Learned estimates of DFT results for possibly hypothetical materials (not first-principles results)

crystal; symmetry; case; theory; remark; result
CuAu(101) coating on zinc metatitanate (10−14); -; -; ML-r2SCAN+rVV10; this method failed a lab check; ideal work of separation 0.91 J/m²
amorphous W57Al38Ga5; -; -; ML-r2SCAN meta-GGA; a learned potential made the glass; mass density (ρ) 12.55 g/cm3
magnesium carbodiimide (MgCN2); R-3m; -; ML-DD-r2SCANH; -; predicted bandgap energy 6.81 eV
S in Ni at 450 K; -; -; ML-r2SCAN meta-GGA; -; Gibbs free energy of grain boundary segregation -1.27 eV
Ni(001) on Li2SiO3(100) (lithium metasilicate structure); -; -; ML-r2SCAN+rVV10 with HSE06 band edges; -; n-type Schottky barrier 3.04 eV
MoScB2 (111); Amm2; -; ML-r2SCAN meta-GGA; -; work function φ 3.88 eV
Mo3B2(201) (P4/mbm) contact on SrN2O6(100) (Pa-3); -; -; ML-r2SCAN+rVV10 with HSE06 band edges; this method failed a lab check; n-type Schottky barrier 1.22 eV
amorphous Si65Sc16Ag13Y6 oxide; -; -; ML-HSE06 hybrid DFT; a learned potential made the glass; predicted Eg (with band tails) 5.30 eV
Te-H-C-Mo glass (27 at.% H, 21 at.% C and 17 at.% Mo, balance Te, 2.603 g/cm3); -; -; ML-r2SCAN+rVV10; a learned potential made the glass; per-atom formation energy 0.12 eV atom⁻¹
lutetium orthotantalate (LuTaO4); C2/c; substitutional Zr impurity at the Lu site, at the chemical potential limit most favorable to the defect; ML-r2SCAN with HSE06 band edges; further charges may be stable; energy of defect formation with the Fermi level at the gap centre -1.21 eV
Ta7PbO19 (110); C2; from the bulk band edges; ML-HSE06 hybrid DFT; -; E_vac − E_VBM 7.84 eV
Sn4OS3; Pm; -; ML-HSE06 hybrid DFT; -; high-frequency dielectric constant ε∞ 10.3